crystal & symmetry & system & method & result \\
\hline
Bi2 Li2 S1 Te3 & R$\bar{3}$m, No. 166 & - & ML-r²SCAN & I$_{IR}$ of the strongest band 2387 km/mol \\
Zr-Ni-Al compound ZrNi$_6$Al$_6$ & Immm, No. 71 & - & ML-r²SCAN & bare conduction-electron plasma energy E$_p$ 3.4 eV \\
Rb$_2$Pb$_2$Fe$_2$O$_7$ (rubidium lead iron oxide) & Cmce, No. 64 & - & ML-r²SCAN shifted to the HSE06 gap & refractive-index anisotropy at 589 nm 0.3 \\
Ca3 Fe1 O38 P12 Pd3 & Pm, No. 6 & - & ML-r²SCAN+U & linear pressure coefficient of E$_g$ -3 meV/GPa \\
Cr4 Cs2 Ga3 O19 Ru1 & P2$_1$/c, No. 14 & - & ML-r²SCAN shifted to the HSE06 gap & ideal PCE at 0.5 μm absorber thickness (direct transitions only) 14 % \\
CaZrNiSb$_2$ (calcium zirconium nickel antimonide) & C2/m, No. 12 & - & ML-r²SCAN & stiffness matrix element C$_{12}$ 46 GPa \\
Pt-Ni compound PtNi$_3$ & Pm$\bar{3}$m, No. 221 & (111) surface & ML-r²SCAN & azimuthally averaged tensile surface stress 2.3 N/m \\
SrRh2Ga2 & P4/nmm & - & ML-r²SCAN & ρ × λ (worst axis) 45 ×10⁻¹⁶ Ω m² \\
SrMgSnAs$_2$ (strontium magnesium tin arsenide) & Cmc2$_1$, No. 36 & - & ML-r²SCAN+rVV10 & estimated direct band gap 1.3 eV \\
BaHf6S13 & C2/m & - & ML-r²SCANh & net magnetic moment μ 0.00 μB per atom \\
Ba1 O1 Te1 Zn1 & P6$_3$mc, No. 186 & temperature: 300 K & ML-r²SCAN & v$_{median}$ of heat-carrying phonons 1.7 km/s \\
NaAlPd2O4 & P4/nmm & at 300 K & ML-r²SCAN & percentage share of four-phonon interactions in the scattering of heat-conducting phonons 8 \\
Na$_2$Ba$_2$ZrSe$_6$ (sodium barium zirconium selenide) & P3$_2$21, No. 154 & - & ML-r²SCAN+rVV10 & m*$_{DOS}$,h 3.0 mₑ \\
SrCuIn4 & Cmcm & - & ML-r²SCAN & stiffness matrix element C$_{11}$ 89 GPa \\
sodium orthoniobate (Na$_3$NbO$_4$) & P2/c, No. 13 & - & ML-r²SCAN & theoretical minimum κ$_L$ 1.4 W/m-K \\
Cu1 O12 P3 Sr1 Ti1 & R3, No. 146 & - & ML-r²SCAN+U shifted to the HSE06 gap & refractive-index anisotropy at 589 nm 0.09 \\